Estimated by a model fitted to DFT

When C on Hf's site next to Re on Hf's site in monoclinic HfO2 (P21/c) is calculated with ML-predicted HSE06 (remark: shallow levels aren't counted), the charge-state transition level (3+/2+) referenced to the VBM is 2.12 eV.